These calculated values have been blurred a little, so none is exact.

System: interstitial Co diffusion in orthorhombic HfO2 (hafnium dioxide) (Pca21, orthorhombic, polar orthorhombic, 3+ charge state) (remark: At the highest saddle the closed shell isn't the lowest electronic state; If the spin changes on the way, to 4 unpaired electrons, the barrier in r2SCAN could be as low as 2.86 eV; If the spin changes on the way, to 4 unpaired electrons, the barrier in HSE06 could be as low as 2.84 eV; If the spin changes on the way, to 2 unpaired electrons, the barrier in r2SCAN in the smaller cell could be as low as 3.11 eV); functional: approximate DFT-r2SCAN; upper bound on the migration barrier (in all three dimensions): 4.5 eV.
In the case of the interface of GaSb0.375As0.625 with Ga0.1875In0.8125As (substrate: InP(001)), the hole barrier from the first layer into the second from approximate HSE06 with spin–orbit coupling is 0.1 eV.
For a system consisting of a defect pair of a missing O atom and a N substitutional on O in A-type lanthanum(III) oxide (remark: N_O–v_O(+6) has rearranged away from the named sites; N_O–v_O(+6) may not be converged; a level of N_O–v_O may be missing), the approximate DFT-HSE06 metastable transition level above valence band (+6/+5) is 1.7 eV.
Entry for C migration by the vacancy mechanism in HfO2 (Pca21, polar orthorhombic, on O's site, paired with a vacancy of O, charge 0): approximate DFT-r2SCAN upper bound on the migration barrier (within the (0 1 0) plane) = 2.08 eV.
The approximate DFT-r2SCAN result for the lowest energy found relative to the nearest pair (charge 0, 4.56 Å apart) of La on Zr's site next to Ta on Zr's site in monoclinic ZrO2 (P21/c) is about 0.40 eV.
